Formula; Symmetry; Functional; Predicted band gap [eV]
Bi2Ge2O7; #227; ML-HSE06; 3.88